Estimates, from a fitted model

# ML-estimated band gap [electron volts]; ML-estimated characteristic Debye temperature [K]; ML-estimated polycrystalline shear modulus [GPa]; ML-estimated hardness [GPa]; ML-estimated melting point T_m [kelvin]
Na0.5Ge0.3Sn0.7Hg1.75S4 | 2.20 180 14 1.45 928
KNa0.85Rb0.15Al2As2O9 | 5.35 440 33 4.99 1344
SiTe0.06S1.94 | 3.16 230 9 1.85 1070
Ba0.1Cs0.9Fe2Se3 | 0.64 170 10 1.26 1136
Cd1.75Hg0.25GaAgS4 | 2.10 230 19 1.91 1310
Fe2V3PO12 | 1.97 490 45 7.9 1434
NaNb2PS9.75O0.25 | 1.77 230 12 2.30 914
Cs0.92Ag0.08AuBr3 | 1.42 110 6.8 0.78 723
Cu1.96Zn0.99Sn0.028Ge0.252Si0.74Se4 | 1.81 270 29 3.20 1200
Hg3SbSe4Br | 2.02 130 12 0.78 789
HoFe0.1Cr0.9O3 | 2.70 520 100 13.2 2473
CaVNO2 | 1.92 470 45 6.4 1548
NaHgP | 0.48 190 19 1.73 850
Sr6As4S11O5 | 2.72 270 21 2.71 1135
K3MoO4F | 4.66 270 14 1.77 1059
Rb4MgMo3O12 | 4.26 260 16 2.82 1132